Machine-learning estimates, not calculations

Within ML-HSE06, an interstitial Be atom as a nearest neighbour of F substituting for O in monoclinic HfO2 (space group P21/c) (remark: shallow levels aren't counted) is found to have a position of the +3/+1 level above the VBM of 4.03 eV.